formula; space group; method; first (lowest) plasmon energy [eV]
Sc2InSi2; P4/mbm; ML-r²SCAN; 15.3
orthorhombic Ba3Au3Zn2; Cmcm, No. 63; ML-r²SCAN; 7.9
orthorhombic Mg3Ag5; Cmmm, No. 65; ML-r²SCAN; 7.3
SrGaCo2SiNi4Pd2; P4/nmm; ML-r²SCAN; 13.3
tetragonal Ti6SeON; P42nm, No. 102; ML-r²SCAN; 17.7
orthorhombic Nb12Zn3Ge; Pmmm, No. 47; ML-r²SCAN; 19.4
hexagonal Sc2Ni12Si7; P-6, No. 174; ML-r²SCAN; 19.0
tetragonal TiBi2Te4; P-4m2, No. 115; ML-r2SCAN+rVV10; 15.5
tetragonal CaRh2Al4; I4/mcm, No. 140; ML-r²SCAN; 16.1
tetragonal Fe2PtH; I4mm, No. 107; ML-r²SCAN; 18.6
hexagonal Ca2NiCuP2; P-6m2, No. 187; ML-r²SCAN; 15.3
triclinic Mn2NbCu3Pt4; P-1, No. 2; ML-r²SCAN; 15.3
Hf2ZrCo; P4/mmm; ML-r²SCAN; 17.0
trigonal Ir4In3Fe; P-3m1, No. 164; ML-r²SCAN; 15.8
Rh7Pt4Ga; P-1; ML-r²SCAN; 20.7
monoclinic Hf3Pd2Ta4; C2/m, No. 12; ML-r²SCAN; 18.4
trigonal Ba8CoSn21PAu15; P-3m1, No. 164; ML-r²SCAN; 11.4
tetragonal BaAg4Zn2; I4/mmm, No. 139; ML-r²SCAN; 8.4
YInGe; C2/m; ML-r²SCAN; 13.8
monoclinic NbAuGa; P21/m, No. 11; ML-r²SCAN; 15.1
cubic NiGaSb; F-43m, No. 216; ML-r²SCAN; 16.1
NbTe; Pnma; ML-r²SCAN; 19.9
YNbRu2; P4/mmm; ML-r²SCAN; 11.8
rhombohedral ZrAgRh2; R-3m, No. 166; ML-r²SCAN; 10.4